- monazite-type LaPO₄ (001) with a Pb (001) overlayer: ML-r2SCAN+rVV10 with HSE06 band edges electron barrier height 3.02 eV
- NaDyP₂O₇ (P2₁): ML-r²SCAN electronic contribution to the dielectric constant 2.57
- monolayer BiOI/Sn (100): ML-r2SCAN+rVV10 energy per unit area to separate the interface into unrelaxed slabs 0.30 J/m2
- calcium tungsten oxide (P-1): ML-r²SCAN electron effective mass 5.2 m0
- Rh₃Ta on an a-HfO₂ substrate, with 2 interfacial O atoms per nm²: ML-r²SCAN (remark: a learned potential made the glass) work per unit area to separate the interface without relaxation 2.81 J/m2
- BaSr₃Ca₂O₆ (C2), neutral oxygen vacancy, O-rich limit: ML-r²SCAN energy of formation 6.73 eV
- BiGaO₃ (100) deposited on CeO₂ (110): ML-r2SCAN+rVV10 with HSE06 band edges valence band lineup (BiGaO₃ measured from CeO₂) 0.83 eV
- In2Bi (I4/mmm): ML-r²SCAN orientation-averaged linear expansion coefficient α(300 K) 24.5 ppm/°C
- a-Al₀.₇₂Hf₀.₂₈O₀.₃₆₄N₀.₈₅: ML-r2SCAN+rVV10 (remark: a learned potential made the glass) energy of formation ΔE_f -1.99 eV atom⁻¹
- CoAsS (010) deposited on GdNbO₄ (010): ML-r2SCAN+rVV10 with HSE06 band edges (remark: 4f levels left out) valence band lineup (CoAsS measured from GdNbO₄) 2.45 eV
- amorphous 43.9Ga₂O₃–18.7In₂O₃–37.4WO₃ (mol%): ML-r²SCAN (remark: a learned potential made the glass) static k value 11.8
- Mg₂Ni₃S₈ (C2/m): ML-r2SCAN+U static ε_r 15.6
- monolayer BiOBr/Ir (110): ML-r2SCAN+rVV10 with HSE06 band edges (remark: this method failed a lab check) electron barrier height -0.42 eV
- zinc metal (I4₁/amd), Ag at infinite dilution: ML-r²SCAN impurity solution energy relative to its pure element 0.27 eV
- amorphous 48.1Nb₂O₅–29.6BaO–22.2SiO₂ (mol%): ML-r²SCAN (remark: a learned potential made the glass) static k value 16.9
- CaTaAsO₆ (Pna2₁): ML-r²SCAN electron effective mass 0.93 m0
- amorphous Mg0.7Hf0.3S1.3 on GaAs: ML-r2SCAN with hybrid band edges (remark: a learned potential made the glass; this method failed a lab check) conduction band discontinuity (Mg₀.₇Hf₀.₃S₁.₃ relative to GaAs) 1.34 eV
- SnV₁₆Ti₇O₅₆ (R-3): ML-HSE06 predicted band gap 3.53 eV
- laurionite-type barium hydroxide iodide: ML-HSE06 predicted band gap 5.22 eV
- crystalline Ir3Al on amorphous Al2O3 with 2 O/nm² between them: ML-r²SCAN (remark: a learned potential made the glass) work per unit area to separate the interface without relaxation 2.09 J/m2
- monolayer GeS/As (01-12): ML-r2SCAN+rVV10 with HSE06 band edges (remark: this method failed a lab check) electron barrier height 1.30 eV
- TiZnN (P4/nmm), (001) surface: ML-r²SCAN DFT-r2SCAN NH₂ adsorption energy -0.51 eV
- GdLu₂Al₅O₁₂ (I4₁22): ML-r2SCAN+rVV10 bulk modulus 194 GPa
- ordered Rb₀.₅Li₀.₅GaTe₂ (P3): ML-r2SCAN+rVV10 average lattice thermal conductivity κ_L at 300 K without isotope scattering (Boltzmann transport equation, r2SCAN) 0.81 W/(m K)
- germanium(II) sulfide (P2₁2₁2₁): ML-r2SCAN+rVV10 shear modulus G 17.7 GPa
- HfO₂ (001) (tetragonal zirconia type) with an Al₃Sc (111) overlayer: ML-r2SCAN+rVV10 with HSE06 band edges electron barrier height 1.48 eV
- Rh(001) on KCl(001) (rock salt structure): ML-r2SCAN+rVV10 (remark: this method failed a lab check) interface separation energy 0.57 J/m2
- Pt (111) on a TaRuSb (100) substrate: ML-r2SCAN+rVV10 with HSE06 band edges (remark: this method failed a lab check) electron barrier height 0.58 eV
- a-Si₀.₇₃Sc₀.₁₇Al₀.₁O₁.₃₃₃N₀.₃₅₄: an ML model of a learned potential ρ_mass 2.68 g/cm3
- Zn2SnHg2GeTe8 (P-1), Te on Sn's site: ML-r2SCAN+rVV10 with HSE06 band edges (remark: further charges may be stable) (0/-1) defect level above the top of the valence band 0.79 eV
- MgPt₇Sn₂Bi₂ (I4/mmm): ML-r²SCAN ω_p 4.51 eV
- AgCuGaAlS₄ (P222₁), (001)-oriented surface, from the bulk band edges: ML-HSE06 IP 6.15 eV